Estimated by a model fitted to DFT

monoclinic HfO2 (P21/c), 1NN complex of a single Y atom replacing Hf with the Hf monovacancy | ML-predicted HSE06 | binding energy (positive if they attract) (Y_Hf(-1) + v_Hf(-4) → Y_Hf–v_Hf(-5)): -0.62 eV